At the ML-r²SCAN level, trigonal Fe$_{3}$SiMoW (space group P3, No. 143) (remark: without LO-TO splitting) shows a highest zone-center phonon frequency of 387 cm⁻¹.